Surrogate-model predictions

Q: What does surrogate HSE06 give for the Te-on-O substitution and one Ag atom in place of a host Ga atom side by side in β-Ga2O3 (remark: shallow levels aren't counted)?
A: The +2/0 transition level relative to the CBM (downward) is 2.42 eV.

Q: What does surrogate HSE06 give for a nearest-neighbor pair of a Si vacancy and substitutional Zr on the C sublattice in 4H-SiC (space group P63mc) (remark: shallow levels aren't counted)?
A: The CBM-referenced depth of ε(+1/0) is 2 eV.

Task: estimate the ML-estimated HSE06 result for a nearest-neighbor pair of interstitial Cl and a C_i interstitial in diamond cubic Si (space group Fd-3m) (remark: shallow levels aren't counted).
Answer: 0/-1 level below the conduction band minimum 0.15 eV

Task: estimate the ML-predicted HSE06 result for a Cu_i interstitial beside cadmium substituting for gallium in wurtzite GaN (remark: shallow levels aren't counted).
Answer: distance of the +1/0 level below the conduction band 2.05 eV